Estimates, from a fitted model

Columns: ML-estimated lattice thermal conductivity [W/(m K)]; ML-estimated Debye temperature [kelvins]; ML-estimated formation enthalpy [eV/atom]; ML-estimated mean atomic volume [Å³/atom]
Zn8Sb5 1.14 205 -0.11 23.5
HfSnSb (F-43m, no. 216) 4.45 267 -0.54 23.2
ZrCo0.95Ir0.05Sb 11.8 386 -0.80 18.57
PbBi4O7 1.17 211 -1.2 17.44
Ge0.9TePb0.1 1.25 201 -0.22 27.9
Mn5In4Rh2 4.07 270 -0.25 16.85
KNiP 4.41 269 -0.51 22.2
Al2ZnSnP4 21.5 425 -0.51 21.5
MnSn3 1.71 233 -0.06 21.8
Cu3SnC7 13.0 384 0.58 13.16
Sm0.63Pr0.27Fe4Sb12 1.13 297 -0.21 22.4
LiTe 1.28 195 -0.8 25.2
OsIn2Te 1.73 181 -0.12 23.3
CeGeP3 3.68 321 -0.8 21.1
Al6CoPd 3.60 471 -0.47 15.35
NbSnRu2 5.4 371 -0.40 15.69
TbBe2Sb2 (P-3m1, no. 164) 9.5 290 -0.46 20.7
GdNb3ReO9 3.11 435 -2.8 12.40
Ag0.008Cu0.002In2Se3 1.33 179 -0.61 28.4
Bi0.16Sb1.84Te3 (R-3m, no. 166) 1.04 165 -0.13 32.0
Nb0.8Co0.75Mn0.25Sb 4.07 326 -0.35 17.93
Hf1.03Zr0.01Pd1.06P0.9 4.48 281 -1.1 15.68
Tb3Ge12PdRu7 2.60 334 -0.57 16.79
Cu0.0094Tl0.0006Bi2Te2Se 0.93 163 -0.21 32.3
Pd0.99Fe0.01Sb2 3.67 234 -0.39 22.5
PdTe0.68Sn0.32 0.99 187 -0.48 20.6
KBeSb 5.4 281 -0.32 27.5
F-43m AgCr5S8 4.21 312 -0.8 17.86
ZnZr(NiSb)2 3.07 310 -0.60 18.34
SnSbTe3 0.57 165 -0.19 32.2
InTa0.79Zr0.21Sb 2.32 240 -0.29 21.7
Sc0.48Pr0.52Co1.8Sb2 2.92 305 -0.59 19.01